- SnCu2Ni2Si (space group #99): ML-r²SCAN hyperbolic window width 0.000 eV
- TaTiSi (space group #62): ML-r²SCAN hyperbolic window width 0.000 eV